Surrogate-model predictions

I4/m Ti4O5(100) on I41md NbP(001); surrogate r²SCAN+rVV10; work of separation 3.47 J/m²
film of MnF2(110) on SrTe(100); surrogate r²SCAN+rVV10; work of separation 0.64 J/m²
film of YAg(100) on ZnF2(100); surrogate r²SCAN+rVV10 (remark: this method failed a lab check: work of separation); work of separation 3.09 J/m²
film of Ta2Si(101) on MoP(10-11); surrogate r²SCAN+rVV10; work of separation 4.18 J/m²